A fitted model's guesses for known or invented materials (not first-principles results):

Task: estimate the ML model of a learned potential result for amorphous As22Si12S34Te32.
Answer: ρ_mass 3.8 g/cc

Task: estimate the ML-r2SCAN result for the (010) surface of Pb2LaCl2F5 in Cmcm (from the bulk band edges).
Answer: IP 7.6 eV